Compound	Functional	Rigid work of separation [J/m^2]
SnSe2 monolayer in contact with CoSi2 (111)	ML-r²SCAN+rVV10	1.2